Machine-learning estimates for possibly hypothetical materials.

When Sc2NBi (R-3m) is calculated with ML-r2SCAN, the bulk modulus is 106 GPa.

When Mg3PdBi (P21/m) is calculated with ML-r2SCAN, the bulk modulus is 49.9 GPa.

When Ga2Co2Bi2PtO10 (P-1) is calculated with ML-r2SCAN+U, the bulk modulus is 103 GPa.

When PdPt7Te16 (I-4) is calculated with ML-r2SCAN+rVV10, the bulk modulus is 62 GPa.